| crystal | symmetry | theory | enthalpy of formation [eV/atom] |
|---|---|---|---|
| Ge4Te3Se | P2/c | ML-r²SCAN+rVV10 | -0.1 |